MgTi4Fe2 in I4/mmm, no. 139
functional: ML-r²SCAN
shear modulus: 48.5 GPa

glassy GeAsTeSe (atomic ratio Ge:As:Te:Se = 27:20:32:21)
functional: an ML model of a learned potential
density: 4.84 g/cm³

amorphous Ga40S50Te10
functional: an ML model of a learned potential
density: 3.71 g/cm³

NdZn (110)/ZnTe (100)
functional: ML-r²SCAN+rVV10 with HSE06 band edges
remark: this method failed a lab check; 4f levels left out
electron barrier: 1.05 eV

amorphous Ti40Al34Ta26 oxide
functional: ML-r²SCAN with HSE06's shift
remark: a learned potential made the glass; this method failed a lab check
estimated Tauc gap: 4.28 eV

V3S (100)/CuInSe2 (101)
functional: ML-r²SCAN+rVV10 with HSE06 band edges
remark: this method failed a lab check
electron barrier: 0.02 eV

CsGa2P5O16 in Pc, no. 7
functional: ML-r²SCAN
electronic permittivity: 2.55

Ta4Si in Ibam, no. 72
functional: ML-r²SCAN
estimated band gap: 0.00 eV

Hf6Sn9Pd14Ru7 in P4/mmm, no. 123
functional: ML-r²SCAN
bulk modulus: 177 GPa

Ti2WRh in Fm-3m, (100) surface
functional: ML-r²SCAN
work function: 3.75 eV

Ag2SnTeSe2 in Cmc2_1, no. 36, Al_Sn
functional: ML-r²SCAN+rVV10 with HSE06 band edges
remark: further charges may be stable
transition level above valence band (0/-1): 0.05 eV

Cs3K6Cu9Hg2P8 in R-3m, no. 166
functional: ML-r²SCAN
hole mass: 1.28 m_e